Machine-learning estimates, not calculations

1. beta-Ga2O3 [C2/m], C on O's site next to interstitial vanadium (V, which isn't a vacancy): ML-predicted DFT-HSE06 (remark: shallow levels aren't counted) (+7/+6) thermodynamic transition level above the valence band edge 1.29 eV
2. 4H-SiC, Na_C substitutional defect next to the P_Si substitutional defect: ML-HSE06 (remark: shallow levels aren't counted) transition level above valence band (0/-1) 1.68 eV
3. polar orthorhombic HfO2, nearest-neighbour configuration of Lu substituting for Hf and an extra Co atom between lattice sites: ML-estimated HSE06 binding energy (positive if they attract) (Lu_Hf(-1) + Co_i(+2) → Lu_Hf–Co_i(+1)) 0.54 eV
4. InGaZnO4 [P2/m], vacancy on the O sublattice immediately neighbouring La on the Zn sublattice, an ordered alloy: estimated HSE06 (remark: shallow levels aren't counted) (+3/+1) level measured from the valence band maximum 2.18 eV
5. α-Al2O3 [R-3c], Cl on O's site next to Fe on Al's site: estimated HSE06 binding energy (positive if they attract) (Cl_O(-1) + Fe_Al(-1) → Cl_O–Fe_Al(-2)) 1.78 eV
6. 2H-WS2 [P63/mmc], single Ti atom replacing W with Mg substituting for W as its nearest neighbour: surrogate HSE06 (remark: shallow levels aren't counted) thermodynamic -2/-3 level above the valence band 1.29 eV
7. monoclinic ZrO2, complex of Be at a Zr site and a N_i interstitial: ML-HSE06 binding energy (positive if they attract) (Fermi level at mid-gap) 2.03 eV
8. HfZrO4 [Pc], As_Zr substitution next to a missing Hf atom, an ordered alloy: surrogate HSE06 pair binding energy at total charge -3 1.35 eV
9. AlN [P63mc], +2 state of Mn in interstitial configuration, wurtzite: ML-estimated r2SCAN migration barrier 2.06 eV
10. wurtzite GaN, nearest-neighbour configuration of one C atom in an interstitial position and Sn on the Ga sublattice: ML-predicted HSE06 binding energy of the +3 complex -1.15 eV
11. rutile (TiO2), nearest-neighbor pair of a Li_Ti substitution and a Li atom occupying a Ti site: ML-predicted HSE06 fixed-charge binding energy for Li_Ti(-3) + Li_Ti(-3) → Li_Ti–Li_Ti(-6) -0.62 eV
12. rutile GeO2, Br occupying one O site as a nearest neighbour of the Ge monovacancy: ML-estimated HSE06 (remark: shallow levels aren't counted) transition level below conduction band (-1/-3) 1.6 eV